Rough figures, taken from calculations and perturbed at random

monoclinic ordered Hf0.5Zr0.5O2 in No. 7, Ga-N pair (Ga_Hf–N_O), chemically ordered alloy
functional: approximate DFT-HSE06
remark: Ga_Hf–N_O(+4) has rearranged away from the named sites
transition level above valence band (+4/+3): 0.57 eV

monoclinic HfO2 in No. 14, N-Li pair (N_O–Li_i)
functional: approximate DFT-HSE06
transition level above valence band (+3/+2): 1.38 eV

zinc-blende Si0.5Ge0.5 in No. 216, vacancy-H pair (V_Si–H_i), chemically ordered alloy
functional: approximate DFT-HSE06
transition level above valence band (+1/0): 0.74 eV

cubic C in No. 227, divacancy (V2) (V_C–V_C)
functional: approximate DFT-HSE06
transition level above valence band (0/-1): 2.23 eV

monoclinic ZrO2, Si-vacancy pair (Si_Zr–V_Zr)
functional: approximate DFT-HSE06
remark: the host may rearrange around Si_Zr–v_Zr(0); Si_Zr–v_Zr(-4) may not be converged
transition level above valence band (0/-4): 1.84 eV

Si, Zn-Zn pair (Zn_Si–Zn_Si)
functional: approximate DFT-HSE06
transition level above valence band (+1/0): 0.33 eV